amorphous Ge32Ga16S52 by ML-r²SCAN+D3 (remark: a learned potential made the glass) => predicted energy gap excluding band tails 1.8 eV
Si6H13ClO5 (P21) by ML-hybrid DFT (HSE06) => predicted E_g 6.9 eV
Zr4SN2 (I41/amd) by ML-DFT (r2SCAN) => plasma frequency ω_p 3.1 eV
Ta3TiAl12 (11-20) (P-6c2) by ML-DFT (r2SCAN) => work function φ 4.2 eV
bilayer In2Se5 by ML-r²SCAN+rVV10 (remark: this method failed a lab check) => ideal work of separation 0.32 J/m2
copper(I) sulfide (101) (P43212)/lanthanum zirconate (110) (Fd-3m) by ML-r²SCAN+rVV10 with HSE06 band edges => valence band lineup (Cu2S measured from La2Zr2O7) 2.2 eV
SrRh2B2N (1 0 1) (I4/mmm) by ML-DFT (r2SCAN) => work function φ 2.5 eV
a-B-La-O-N (cation ratio B:La = 70:30, N/(N+O) = 0.85) by ML-r²SCAN with HSE06's shift (remark: a learned potential made the glass; this method failed a lab check) => predicted Tauc optical gap 3.6 eV